Estimates, from a fitted model

# ML-estimated Debye θ [kelvin]; ML-estimated highest phonon frequency [cm⁻¹]; ML-estimated thermal conductivity [W/(cm K)]; ML-estimated heat of formation [eV/atom]; ML-estimated volume per atom [Å³ per atom]
In5Gd4S13 265 339 0.0116 -1.45 22
PrIn5Fe 232 198 0.243 -0.30 23
CeSb2Pt 217 173 0.069 -0.98 24
Ti0.57Ni1.43 455 291 0.235 -0.41 12.0
Ni6Mo6N 476 464 0.088 -0.14 12.4
TaInRe3B7 500 800 0.237 -0.36 10.2
Ta2V3.46Si0.54 364 415 0.105 -0.23 15.0
YBiSSeO 224 492 0.0131 -1.81 22
BaCu2 (Fd-3m) 173 193 0.295 -0.05 24
Lu0.55Sc0.45MnSi 381 365 0.0382 -0.64 16.9
Y2Sn8Rh 226 199 0.126 -0.53 25
YbMn6V6 399 338 0.104 -0.19 13.9
B2CO4 472 1857 0.087 -2.10 10.7
SrCo5As3 (Cmcm) 340 306 0.0260 -0.42 14.9
Ca3B36Ge9C 820 1052 0.139 -0.21 10.5
BaGaPd 171 197 0.113 -0.68 26